Approximate values from a learned model (not calculations)

crystal; symmetry; method; result
Cs₂Cu₃GeSb₄; C222, #21; ML-r2SCAN; cohesive energy per atom 2.9 eV atom⁻¹
LiTl2Sc3F12; R-3m; ML-r2SCAN; predicted minimum vertical band gap in the presence of SOC 5.7 eV
yttrium iridium gold silicide (Y₂Ir₄AuSi₃); P4̄m2, #115; ML-r2SCAN; imaginary part of the interband dielectric function at 1.25 eV 28
SrCu(BO₃)₂; Fdd2, #43; ML-r2SCAN+U; F_vib including zero-point energy at 50 K 94 meV atom⁻¹
cesium molybdenum fluoride (Cs₂MoF₅); P4/mmm, #123; ML-r2SCAN shifted to the HSE06 gap; Δn (long-wavelength limit) 0.021
Sr₄NiAg₃ intermetallic; P4/mmm, #123; ML-r2SCAN; total solar absorptance of an opaque surface 39 %
BiCu₃O₂(SeO₃)₂N; Pmmn, #59; ML-r2SCAN+U; spontaneous magnetization 0.06 T
NbZr3BN3; Pmn21; ML-r2SCAN; imaginary part of the interband dielectric function at 5 eV 7.8